ML-HSE gives a (0001) slab of trigonal H2N2OSc2 [P-3m1] (from the bulk band edges) an ionisation energy of 4.21 eV.
ML-PBEsol + SOC predicts that tetragonal AuCa4Pt15Si3Zn3 [P4/mmm] has an intrinsic resistivity at 300 K of 21.3 uOhm cm.
ML-r²SCAN gives PrBiHf2O7 [P21] (remark: 4f levels left out) an estimated electronic band gap of 4.07 eV.
ML-r2SCAN+rVV10 predicts that the cubic NiMnSb(111)/face-centered cubic Pd(111) interface (remark: this method failed a lab check) has a work of separation (WoS) of 3.58 J/m².
ML-r²SCAN gives a (112) slab of orthorhombic La3NSb [Pnma] a work function Φ of 2.58 eV.
ML-r2SCAN+rVV10 gives the interface between Au(001) and orthorhombic perovskite-structured LaInO3(001) (remark: this method failed a lab check) an interfacial cleavage energy of 1.08 J/m².
ML-r²SCAN gives tetragonal ordered CaTa0.5Nb0.5Ga3Fe3 [I-4m2] a K_0 of 96 GPa.
ML-r2SCAN with HSE06 band edges predicts that a P-on-Hf antisite defect in triclinic HfO7P2 [P-1] (under the most favorable growth conditions for the defect) (remark: further charges may be stable) has an energy of defect formation with the Fermi level at the gap centre of 2.17 eV.